Estimated by a model fitted to DFT

cementite-type Cr3C(011) on a hexagonal Nb4AlC3(0001) substrate
functional: surrogate r²SCAN+rVV10
W_sep: 5 J/m²

Rh(111)/MgTiO3(10−14) (ilmenite structure) interface
functional: surrogate r²SCAN+rVV10
remark: this method failed a lab check: a work of adhesion's change between two substrates
W_sep: 1.2 J/m²

monoclinic Pd5B2(100) on a cubic ZrRh3(111) substrate
functional: surrogate r²SCAN+rVV10
W_sep: 4.3 J/m²

Pm-3m PdCu3(111) on Fm-3m ScB12(111)
functional: surrogate r²SCAN+rVV10
W_sep: 4.3 J/m²

monoclinic Pt3Si(110) on a hexagonal YB2(10-11) substrate
functional: surrogate r²SCAN+rVV10
W_sep: 3.5 J/m²

hexagonal WC(10-10) on a spinel ZnCr2O4(100) substrate
functional: surrogate r²SCAN+rVV10
remark: this method failed a lab check: work of separation
W_sep: 1.9 J/m²

Mo(110) on GaN(10−10) (wurtzite structure)
functional: surrogate r²SCAN+rVV10
remark: this method failed its lab check
W_sep: 3.1 J/m²

fcc Pd(111) on a perovskite Ti3AlC(110) substrate
functional: surrogate r²SCAN+rVV10
W_sep: 5.4 J/m²

β′-NbRu(110) on a trigonal BaMg2P2(10-11) substrate
functional: surrogate r²SCAN+rVV10
remark: this method failed a lab check: work of separation
W_sep: 1.7 J/m²

tetragonal ZnF2(110) on a cubic CdTe(100) substrate
functional: surrogate r²SCAN+rVV10
W_sep: 0.4 J/m²

cubic Cu3Au(110) on a hexagonal YCu5(10-10) substrate
functional: surrogate r²SCAN+rVV10
W_sep: 3 J/m²

Pnma ZrPtGe(101) on P63/mmc Ti2InN(0001)
functional: surrogate r²SCAN+rVV10
W_sep: 4.4 J/m²